Machine-learning estimates (not first-principles results).

interface between Cd(0001) and SiO2(101) (α-cristobalite structure); ML-r2SCAN+rVV10 with HSE06 band edges; n-type Schottky barrier height: 3.33 eV
interface between Re(0001) and C(001) (diamond structure); ML-r2SCAN+rVV10 with HSE06 band edges; n-type Schottky barrier height: 4.37 eV
interface between Rh(111) and Zr-ended CaZrO3(010) (orthorhombic perovskite type); ML-r2SCAN+rVV10 with HSE06 band edges; n-type Schottky barrier height: 2.71 eV
NiAl(110) on Ga2O3(010) (β-gallia structure); ML-r2SCAN+rVV10 with HSE06 band edges; n-type Schottky barrier height: 0.78 eV
interface between Ag(111) and CaWO4(001) (scheelite type); ML-r2SCAN+rVV10 with HSE06 band edges; n-type Schottky barrier height: 1.13 eV
interface between CuAu(101) and ZnF2(100) (rutile type); ML-r2SCAN+rVV10 with HSE06 band edges; n-type Schottky barrier height: 1.44 eV
Ta(110) on MgCO3(10−14) (calcite structure); ML-r2SCAN+rVV10 with HSE06 band edges; n-type Schottky barrier height: 2.25 eV
La(111) on Al2O3(100) (β-gallia structure); ML-r2SCAN+rVV10 with HSE06 band edges; n-type Schottky barrier height: 1.47 eV
TiN(001) on Al2O3(0001) (corundum structure); ML-r2SCAN+rVV10 with HSE06 band edges; n-type Schottky barrier height: 3.69 eV
Al(111) on CaCO3(10−14) (calcite structure); ML-r2SCAN+rVV10 with HSE06 band edges; n-type Schottky barrier height: 2.77 eV
interface between TiN(001) and WO3(010) (monoclinic tungsten trioxide type); ML-r2SCAN+rVV10 with HSE06 band edges; n-type Schottky barrier height: -0.10 eV
Zn(0001) on LaScO3(010) (orthorhombic perovskite structure); ML-r2SCAN+rVV10 with HSE06 band edges; n-type Schottky barrier height: 2.55 eV
interface between Cu(001) and YPO4(100) (zircon type); ML-r2SCAN+rVV10 with HSE06 band edges; n-type Schottky barrier height: 3.47 eV
interface between Co(0001) and SiC(10−10) (4H structure); ML-r2SCAN+rVV10 with HSE06 band edges; n-type Schottky barrier height: 1.64 eV
TiAl(101) on LiF(001) (rock salt structure); ML-r2SCAN+rVV10 with HSE06 band edges; n-type Schottky barrier height: 5.19 eV
interface between Au(111) and SrF2(111) (fluorite type); ML-r2SCAN+rVV10 with HSE06 band edges; n-type Schottky barrier height: 4.55 eV
TiAl(101) on TiO2-ended SrTiO3(001) (cubic perovskite structure); ML-r2SCAN+rVV10 with HSE06 band edges; n-type Schottky barrier height: 0.00 eV
Pd(111) on CaZrO3(001) (orthorhombic perovskite structure); ML-r2SCAN+rVV10 with HSE06 band edges; n-type Schottky barrier height: 2.52 eV
Ir(111) on C(110) (diamond structure); ML-r2SCAN+rVV10 with HSE06 band edges; n-type Schottky barrier height: 4.13 eV
interface between Cr(110) and CdF2(111) (fluorite type); ML-r2SCAN+rVV10 with HSE06 band edges; n-type Schottky barrier height: 0.17 eV
interface between CoAl(110) and SiC(10−10) (4H structure); ML-r2SCAN+rVV10 with HSE06 band edges; n-type Schottky barrier height: 1.65 eV
Cu(111) on CaTiO3(100) (orthorhombic perovskite structure); ML-r2SCAN+rVV10 with HSE06 band edges; n-type Schottky barrier height: 0.21 eV
interface between CuAu(101) and Si3N4(0001) (β-silicon nitride structure); ML-r2SCAN+rVV10 with HSE06 band edges; n-type Schottky barrier height: 4.02 eV